# Machine-learning estimates

1. Bi2O3 [Pbcn], Te replacing Bi: ML-HSE06 (remark: further charges may be stable) ε(+/0) − Ev 2.85 eV
2. ZnSO2 [I-42d], Zn interstitial migration, ion charge: 2, path: the easiest: ML-r2SCAN on a learned potential's paths migration energy barrier 0.33 eV
3. Y2Nb2TeSeO12 [P-1]: ML-r²SCAN isotopically pure average lattice thermal conductivity at room temperature (r2SCAN, BTE) 2.66 W m⁻¹ K⁻¹
4. Mg(NO3)2·2H2O [P2_1/c]: ML-r2SCAN+rVV10 bulk modulus B0 28.2 GPa